Machine-learning estimates, not calculations

ML-r²SCAN+rVV10 gives SiO₂(001) [P4₁2₁2] grown on orthorhombic Ca₂Sn(100) a work of separation of 2.58 J/m².
ML-r²SCAN+rVV10 gives a Ba(110)/Nb₂O₅(111) stack (remark: this method failed a lab check: a work of adhesion's change between two substrates) a work of separation of 1.93 J/m².
ML-r²SCAN+rVV10 predicts that cubic Co₂MnGa(110) grown on cubic CaO(100) (remark: this method failed a lab check: work of separation) has a work of separation of 1.1 J/m².
ML-r²SCAN+rVV10 predicts that tetragonal Mo₅Si₃(100) grown on rhombohedral B(011̄2) (remark: this method failed a lab check: work of separation) has a work of separation of 4.11 J/m².
ML-r²SCAN+rVV10 gives trigonal Ta₂C(011̄1) grown on cubic ZrRh₃(110) a work of separation of 4.94 J/m².
ML-r²SCAN+rVV10 predicts that a Cd(0001)/NaCl(110) stack (remark: this method failed a lab check: a work of adhesion's change between two substrates) has a work of separation of 0.34 J/m².
ML-r²SCAN+rVV10 predicts that B2 YAg(111) grown on trigonal ZrSe₂(0001) (remark: this method failed a lab check: work of separation) has a work of separation of 1.73 J/m².
ML-r²SCAN+rVV10 gives a CoAl(110)/diamond-structured C(001) stack (remark: this method failed its lab check) a work of separation of 3.11 J/m².
ML-r²SCAN+rVV10 gives Fd-3m YIr2(111) on R-3m RbLaO2(10-14) (remark: this method failed a lab check: work of separation) a work of separation of 1.06 J/m².
ML-r²SCAN+rVV10 gives rhombohedral Ge₄As₂Te₇(0001) grown on wurtzite CuI(0001)B a work of separation of 0.23 J/m².
ML-r²SCAN+rVV10 gives B20 PdGa(110) grown on tetragonal Hf₃Si₂(100) a work of separation of 3.8 J/m².
ML-r²SCAN+rVV10 predicts that tetragonal PtS(101) grown on antifluorite K₂Te(111) has a work of separation of 0.42 J/m².